Estimates for ideal, clean interfaces

ML-estimated r2SCAN+rVV10 predicts that a GaP(110)/Mg₂Si(110) stack has a separation work of 1.18 J/m².

ML-estimated r2SCAN+rVV10 predicts that a NaTlO₂(101̄4)/Sr₂ZnN₂(001) stack has a separation work of 0.88 J/m².